Rough figures, taken from calculations and perturbed at random

Compound  Symmetry  System  Method  Remark  Result
m-HfO2  -  (Mg_Hf + Nb_Hf) complex  approximate HSE06 hybrid DFT  -  (-2/-3) triple acceptor level below the conduction band 1.25 eV
wurtzite GaN  P63mc  (P_N + V_Ga) complex  approximate HSE06 hybrid DFT  P_N–v_Ga(0) can rearrange into a lower defect; P_N–v_Ga can rearrange into a lower defect  (0/-1) acceptor level below the conduction band 2.19 eV
4H-SiC  -  (P_Si + V_C) complex  approximate HSE06 hybrid DFT  -  (+3/+2) triple donor level below the conduction band 2.31 eV
beta-Ga2O3  C2/m  (Be_Ga + N_O) complex  approximate HSE06 hybrid DFT  Be_Ga–N_O(+4) has rearranged away from the named sites; Be_Ga–N_O(+4) may not be converged; the host may rearrange around Be_Ga–N_O(+3); the host may rearrange around Be_Ga–N_O(+4)  (+4/+3) transition level below the conduction band 2.74 eV
α-quartz SiO2  P3221  (C_Si + Na_i) complex  approximate HSE06 hybrid DFT  the host may rearrange around C_Si–Na_i(-1); the host may rearrange around C_Si–Na_i(-2); some electrons of C_Si–Na_i(-2) may be the host's own; C_Si–Na_i can rearrange into a lower defect  (-1/-2) double acceptor level below the conduction band 0.51 eV